Estimates, from a fitted model

For each compound: ML-estimated band gap [eV]; ML-estimated highest optical phonon frequency [cm⁻¹]
Br6Cs4Se: 2.49, 190
Mg3Mn2Te2Se3: 2.25, 290
HgH4C4S4N6 (C2/c): 2.85, 3500
Al0.3Ga0.7P: 2.35, 430
Mg0.92Ni0.08O: 5.26, 540
ZnNi2Sn0.1Ge0.9S4 (I-4): 1.23, 380
Cu0.9Ag0.1SbS2: 1.40, 340
MgSb2Te4: 0.51, 200
LaAgGeSe4 (Pbca): 1.88, 280
LiTa3(WO6)2: 1.64, 890
Sm0.6Co0.4N: 0.51, 650
CuGa0.83In0.17S2: 2.23, 370
CsPbBr2.32Cl0.68: 2.47, 140
KNaY4O7: 5.53, 640
Yb3TaFe2O10: 2.74, 750
HgH2S2: 2.99, 2300